Estimates, from a fitted model

ML-estimated shear modulus [GPa]
Sn₅B₆: 73
Ti₂LaC₀.₆₈N₀.₃₂: 55
NaBaF₃: 30.8
DyFePO: 64
K₃H₉Fe₂: 13.3
CaSm₂Al₂O₇: 109
PO₂: 18.0
CrTa₀.₂N₀.₈: 156
S₁₀Os₃As₂Pb: 28.3
Cd2Sn: 16.3
Ti₃Si₀.₅₉Ge₀.₄₁C₂: 135
Nd₁₀Bi₈O₂₇: 40.5
CaRb₄TeO₆: 27.3
Li₀.₂₅Pt₀.₇₅: 77
ErCu₂Ge₂: 51
TbTaBe: 46.7
cubic V₂.₉₅W₀.₀₅Si (Pm3̄n): 76
EuSi: 37.4
SrTe₂O₅: 19.9
Ba0.92Ni4Sb5.77Sn6.23: 44.3
Pr₂SrTl₂O₇: 51
Ti₂N₂O: 90
Cr4N: 115
Ca₃Cu₃Sb₃As₂: 27.4